Machine-learning estimates, not calculations

[ML-predicted HSE06] cuprite Cu2O, Ti_Cu-Li_i complex (remark: shallow levels aren't counted): transition level above valence band (+2/+1) = 1.16 eV
[surrogate HSE06] Y2O3, interstitially diffusing Ni with charge +1, bixbyite: rate-limiting migration barrier = 0.9 eV
[estimated HSE06] β-Si3N4, In_Si substitutional defect and the P_Si substitutional defect on neighbouring sites: binding energy (positive if they attract) (In_Si(-1) + P_Si(-1) → In_Si–P_Si(-2)) = -0.12 eV
[ML-estimated HSE06] rutile GeO2, Br_O bound to a nearest-neighbour O vacancy with charge +1: energy barrier for diffusion (excluding formation) = 3.72 eV
[ML-estimated HSE06] alpha-quartz SiO2 (P3221), K_Si-Li_Si pair: fixed-charge binding energy (q = -1) = 4.64 eV
[ML-predicted HSE06] hexagonal BN, C occupying one B site and one Sr atom in place of a host B atom side by side (remark: shallow levels aren't counted): +2/+1 level below the conduction band minimum = 5.15 eV
[ML-predicted HSE06] alpha-Al2O3 (R-3c), Al replacing an O atom paired with a Ge atom occupying an Al site: binding energy of the neutral pair = 3.88 eV
[surrogate HSE06] monoclinic HfO2, Si substituting for Hf next to P occupying one O site (remark: shallow levels aren't counted): E_C − ε(-1/-3) = 0.13 eV